(SiO2)0.659(Ga2O3)0.099(CaO)0.176(GeO2)0.066 glass
functional: ML-r²SCAN+rVV10
remark: a learned potential made the glass
ΔE_form: -2.79 eV per atom

amorphous La0.6Hf0.4O1.7 on GaAs
functional: ML-r²SCAN with hybrid band edges
remark: a learned potential made the glass; this method failed a lab check
electron barrier height: 2.08 eV

NaSb0.25Nb0.75O3/SrZrO3 heterojunction on a (001) YLuO3 substrate
functional: an ML model of a dielectric-dependent hybrid+SOC
remark: this method failed a lab check
conduction-band edge of the second layer above that of the first layer: 2.22 eV

Re3B on Ga2AsSb(001)
functional: ML-r²SCAN
interfacial energy: 1.74 J/m2

NbP(001) on top of rhombohedral LaAlO3(0001)
functional: ML-r²SCAN+rVV10 with HSE06 band edges
remark: this method failed a lab check
n-SBH: 1.19 eV

Hf2Mg14B5 (Cmcm)
functional: ML-HSE06
estimated band gap E_g: 0.00 eV

Ge0.65625Si0.34375/Ge0.84375Si0.15625 heterojunction on a (110) GaAs substrate
functional: ML-HSE06+SOC
remark: this method failed a lab check
valence-band edge of the first layer above that of the second layer: -0.12 eV

ordered Cd0.25Zn0.75Se (#5)
functional: ML-r²SCAN
r2SCAN-BTE orientationally averaged lattice thermal conductivity at 300 K in the isotopically pure limit: 7.3 W/m-K

HfNa2O8P2 (#147)
functional: ML-PBEsol
estimated band gap E_g: 5.11 eV

amorphous SiO2/HfO2 with an oxide layer of 50% Li and 50% Mg, at 3.6×10¹⁴ cations/cm²
functional: ML-r²SCAN
remark: a learned potential made the glass; this method failed a lab check; the HfO2 is largely crystalline
ΔV_th: -0.658 V

Ti2Ga on AlN(000-1)
functional: ML-r²SCAN with HSE06 band edges
remark: this method failed a lab check
n-SBH: 1.19 eV

Ni3Se2(10-11) on top of Bi2Te2Se(0001)
functional: ML-r²SCAN+rVV10 with HSE06 band edges
remark: this method failed a lab check
n-SBH: -0.67 eV